| formula | method | remark | work of separation [J m-2] |
|---|---|---|---|
| two-layer LuO2 | ML-r²SCAN+rVV10 | this method failed a lab check | 0.456 |
| two-layer Ca2N | ML-r²SCAN+rVV10 | this method failed a lab check | 0.504 |
| two-layer P2O3 | ML-r²SCAN+rVV10 | this method failed a lab check | 0.211 |
| two-layer Zr2CS2 | ML-r²SCAN+rVV10 | this method failed a lab check | 0.316 |